Machine-learning estimates, not calculations

Pnma BeAl2O4(010) on Fm-3m CaTe(100) by ML-r²SCAN+rVV10 -> separation work 1.02 J/m²
P42/mnm CoGa3(100) on Im-3m Nb(110) by ML-r²SCAN+rVV10 -> separation work 3.69 J/m²
monoclinic NbAs₂(001) on top of γ′-Cu₃Al(100) by ML-r²SCAN+rVV10 -> separation work 2.79 J/m²
bcc Ta(110) on top of cubic BAs(110) by ML-r²SCAN+rVV10 (remark: this method failed a lab check: work of separation) -> separation work 4.1 J/m²
cubic CoSi(110) on top of L12 NbIr₃(110) by ML-r²SCAN+rVV10 -> separation work 4.7 J/m²
hexagonal Co(101̄0) on top of rhombohedral RbDyO₂(101̄4) by ML-r²SCAN+rVV10 (remark: this method failed a lab check: work of separation) -> separation work 1.09 J/m²
P6322 Ni3N(0001) on P63/mcm Sc5Ge3(0001) by ML-r²SCAN+rVV10 -> separation work 3.94 J/m²
hexagonal TaB₂(101̄1) on top of c-BN(110) by ML-r²SCAN+rVV10 (remark: this method failed a lab check: work of separation) -> separation work 1.16 J/m²
hexagonal Co(101̄1) on top of trigonal Ag₂F(011̄1) by ML-r²SCAN+rVV10 -> separation work 2 J/m²
B2 VTc(100) on top of hexagonal Mg(101̄0) by ML-r²SCAN+rVV10 -> separation work 3.11 J/m²
hexagonal Ta₃AlC₂(0001) on top of ilmenite-type CaSnO₃(0001) by ML-r²SCAN+rVV10 (remark: this method failed a lab check: work of separation) -> separation work 2.23 J/m²
C49 ZrSi₂(010) on top of tetragonal Hf₂Ge(101) by ML-r²SCAN+rVV10 -> separation work 3.51 J/m²
I4/mmm Ba2ZnN2(001) on F-43m ZnTe(110) by ML-r²SCAN+rVV10 -> separation work 0.58 J/m²
Pu2C3-type Y₂C₃(110) on top of hexagonal Tc(0001) by ML-r²SCAN+rVV10 -> separation work 2.71 J/m²
hexagonal MoTe₂(0001) on top of orthorhombic KO(111) by ML-r²SCAN+rVV10 -> separation work 0.27 J/m²
P42/mnm IrO2(100) on Pm-3m SrMnO3(110) by ML-r²SCAN+rVV10 (remark: this method failed a lab check: work of separation) -> separation work 2.93 J/m²
hexagonal Ti₅Si₃(101̄0) on top of cubic YH₂(110) by ML-r²SCAN+rVV10 -> separation work 2.31 J/m²
cubic ScPt(111) on top of bcc Ta(100) by ML-r²SCAN+rVV10 -> separation work 3.97 J/m²
rutile RuO₂(101) on top of hexagonal Tc(101̄0) by ML-r²SCAN+rVV10 -> separation work 3.89 J/m²
hexagonal Zr₅Ge₃(101̄0) on top of hexagonal La(0001) by ML-r²SCAN+rVV10 -> separation work 2.53 J/m²
hexagonal Ni₃N(0001) on top of cubic LaNi₂(111) by ML-r²SCAN+rVV10 -> separation work 3.69 J/m²
Pm-3m NdCd(110) on Pnma Ca3SiO(100) by ML-r²SCAN+rVV10 (remark: this method failed a lab check: work of separation) -> separation work 1.3 J/m²
Fd-3m Ge(100) on I4/mmm Ba3In2O6(001) by ML-r²SCAN+rVV10 -> separation work 1.63 J/m²
rhombohedral Y₂C(0001) on top of trigonal SnS₂(0001) by ML-r²SCAN+rVV10 (remark: this method failed a lab check: work of separation) -> separation work 3.52 J/m²
Al₃Sc(111) in contact with Re-terminated ReB₂(0001) by ML-r²SCAN+rVV10 (remark: this method has passed no lab check, and failed one on pairs that react) -> ideal work of separation (W_sep) 4.24 J/m²
fcc Cu(111) on top of tetragonal CoPt(101) by ML-r²SCAN+rVV10 -> separation work 3.58 J/m²
hexagonal Cr₂AlC(101̄0) on top of tetragonal MnO₂(100) by ML-r²SCAN+rVV10 (remark: this method failed a lab check: work of separation) -> separation work 2.22 J/m²
orthorhombic YSi(010) on top of α-Pt₂Si(101) by ML-r²SCAN+rVV10 -> separation work 2.72 J/m²
rhombohedral PtTe(0001) on top of zircon-type NbBO₄(110) by ML-r²SCAN+rVV10 (remark: this method failed a lab check: work of separation) -> separation work 0.26 J/m²
Ta(110) on TiSi-ended Ti5Si3(0001) (Mn5Si3 structure) by ML-r²SCAN+rVV10 (remark: this method has passed no lab check, and failed one on pairs that react) -> ideal work of separation (W_sep) 4.24 J/m²
Pt₃Sn(111) in contact with LaScO₃(100) by ML-r²SCAN+rVV10 (remark: this method failed a lab check: a work of adhesion's change between two substrates) -> ideal work of separation (W_sep) 1.24 J/m²
orthorhombic Pd₇Se₄(110) on top of orthorhombic Ru₄Si₃(001) by ML-r²SCAN+rVV10 -> separation work 3.1 J/m²